HfThO4 (010) surface (Cmmm), from the bulk band edges by ML-hybrid DFT (HSE06) -> VBM depth below vacuum 7.9 eV
RbTh2(AsO4)3 (C2/c), (20-1) surface, from the bulk band edges by ML-DFT (r2SCAN) -> VBM depth below vacuum 7.5 eV
C9H10AgTaO3 (001) surface (P21), from the bulk band edges by ML-hybrid DFT (HSE06) -> VBM depth below vacuum 5.9 eV
GdBi2O4Br (P4/mmm), (215) surface, from the bulk band edges by ML-hybrid DFT (HSE06) -> VBM depth below vacuum 6.3 eV
Li3Ba2PN4 (C2/c), (100) surface, from the bulk band edges by ML-DFT (r2SCAN) -> VBM depth below vacuum 2.0 eV
Sr3(BO3)Sb (P63/mmc), (10-13) surface, from the bulk band edges by ML-hybrid DFT (HSE06) -> VBM depth below vacuum 4.0 eV
Cu2CdGeSe2S2 (111) surface (C2), from the bulk band edges by ML-DFT (r2SCAN) -> VBM depth below vacuum 5.3 eV
Pd2GeO6 (101) surface (Pnnm), from the bulk band edges by ML-hybrid DFT (HSE06) -> VBM depth below vacuum 8.3 eV
Ca6CoVN6 (01-12) surface (R3), from the bulk band edges by ML-DFT (r2SCAN) -> VBM depth below vacuum 2.5 eV
ThPa2O7 (01-18) surface (R-3m), from the bulk band edges by ML-DFT (r2SCAN) -> VBM depth below vacuum 6.4 eV
MgZnSi2O6 (010) surface (Pbca), from the bulk band edges by ML-DFT (r2SCAN) -> VBM depth below vacuum 7.6 eV
CaMnO3 (R-3), (0001) surface, from the bulk band edges by ML-hybrid DFT (HSE06) -> VBM depth below vacuum 4.8 eV
Cs2PdSe2 (011) surface (Immm), from the bulk band edges by ML-hybrid DFT (HSE06) -> VBM depth below vacuum 3.4 eV
Mg3Al2P4 (001) surface (P-42m), from the bulk band edges by ML-r2SCAN+rVV10 -> VBM depth below vacuum 4.3 eV
Ra2NiF6 (102) surface (I4/mmm), from the bulk band edges by ML-DFT (r2SCAN) -> VBM depth below vacuum 6.7 eV
CuTa2O6 (copper(II) tantalate) (Pbcn), (100)-oriented surface, from the bulk band edges by ML-hybrid DFT (HSE06) -> VBM depth below vacuum 8.0 eV
CdSe2 (100) surface (Pa-3), from the bulk band edges by ML-hybrid DFT (HSE06) -> VBM depth below vacuum 5.2 eV
TiTeCl3F5 (100) surface (Cm), from the bulk band edges by ML-hybrid DFT (HSE06) -> VBM depth below vacuum 8.9 eV
BaCuSeAu (100) surface (P4/nmm), from the bulk band edges by ML-hybrid DFT (HSE06) -> VBM depth below vacuum 4.0 eV
Ag2VO2(TaO4) (P-1), (001) surface, from the bulk band edges by ML-hybrid DFT (HSE06) -> VBM depth below vacuum 7.3 eV
Lu2Mg3O6 (Fddd), (111) surface, from the bulk band edges by ML-r2SCAN+rVV10 -> VBM depth below vacuum 5.3 eV
Cs2CrO4 (cesium chromate) (Pnma), (001)-oriented surface, from the bulk band edges by ML-DFT (r2SCAN) -> VBM depth below vacuum 5.6 eV
Y2Fe8GeO16 (30-1) surface (C2/m), from the bulk band edges by ML-hybrid DFT (HSE06) -> VBM depth below vacuum 5.5 eV
SrC2 (C2/c), (31-1) surface, from the bulk band edges by ML-DFT (r2SCAN) -> VBM depth below vacuum 5.1 eV
Rh2Mo3O12 (100) surface (Pbcn), from the bulk band edges by ML-DFT (r2SCAN) -> VBM depth below vacuum 7.2 eV
Cd2ZnSe3 (Imm2), (010) surface, from the bulk band edges by ML-r2SCAN+rVV10 -> VBM depth below vacuum 6.0 eV
HBS2 (I-42d), (102) surface, from the bulk band edges by ML-hybrid DFT (HSE06) -> VBM depth below vacuum 6.8 eV
Ag2ScSbO5 (100) surface (P21/c), from the bulk band edges by ML-hybrid DFT (HSE06) -> VBM depth below vacuum 6.3 eV
Cu2FeAlO4 (01-18) surface (R-3m), from the bulk band edges by ML-DFT (r2SCAN) -> VBM depth below vacuum 4.9 eV
Cu3In2GaO6 (10-10) surface (P63/mcm), from the bulk band edges by ML-r2SCAN+U -> VBM depth below vacuum 5.3 eV
BaZnTeO5 (10-1) surface (C2/c), from the bulk band edges by ML-hybrid DFT (HSE06) -> VBM depth below vacuum 7.2 eV
K2AlF5·H2O (110) surface (Cmcm), from the bulk band edges by ML-hybrid DFT (HSE06) -> VBM depth below vacuum 8.5 eV